Approximate values: calculated results with some random noise added.

For a system consisting of As interstitial migration in polar orthorhombic hafnium oxide (charge state +5), the approximate r²SCAN upper bound on the migration barrier (within the (0 1 0) plane) is 3.07 eV.
Note on sample 2 of silicon contacted by amorphous Ti0.62Si0.38 with the Si atom at site 1 of plane 1 (adjacent to 2 Ti and 5 Si) replaced by Sn: shift of the electron barrier with approximate HSE06 + SOC is about -0.01 eV.
Evaluating the unrelaxed work of separation for 1L-HfS2 on a thallium (0001) electrode with approximate r²SCAN+rVV10 gives 0.50 J/m².
For the Fm-3m yttrium nitride (100)/R-3m barium hexafluorogermanate (11-20) heterojunction, the approximate r²SCAN+rVV10 with HSE06 band edges conduction offset (film less substrate) is -0.6 eV.
Entry for the O–S complex (O_C–S_C) in cubic diamond (carbon) (remark: O_C–S_C(0) has rearranged away from the named sites; O_C–S_C(-1) has rearranged away from the named sites): approximate r²SCAN transition level above valence band (0/-1) = 3.43 eV.
Within approximate HSE06, the transition level above valence band (+1/0) for the Sn–Zn complex (Sn_In–Zn_In) in cubic indium oxide comes to 0.82 eV.
For the O–O complex (O_P–O_P) in zinc-blende indium phosphide (F-43m, No. 216), the binding energy (positive if they attract) (between neutral defects) expected from approximate HSE06 is 0.6 eV.
We report the approximate HSE06 binding energy (positive if they attract) (Cd_Ga(-1) + S_N(+1) → Cd_Ga–S_N(0)) for the Cd–S complex (Cd_Ga–S_N) in wurtzite gallium nitride as 0.41 eV.
With approximate r²SCAN, the migration barrier (along [0 1 0]) for Sn migration by the vacancy mechanism in NiSi (Pnma, orthorhombic, on Ni's site, paired with a vacancy of Ni) is 2.85 eV.
Using approximate r²SCAN with HSE06 band edges, we find that the hole barrier for scandium trialuminide on zinc oxide (000-1) (remark: this method failed its lab check) is about 2.80 eV.
Checked the approximate r²SCAN free energy of segregation to grain boundaries for C in Mo at 500 K and got -2.22 eV.
In the case of the Fe–In complex (Fe_Ga–In_Ga) in wurtzite gallium nitride, the binding energy (positive if they attract) (between neutral defects) from approximate HSE06 is -0.44 eV.
The approximate HSE06 number for the metastable transition level above valence band (+2/+1) of the N–Ta complex (N_O–Ta_Sn) in rutile tin dioxide is 0.23 eV.
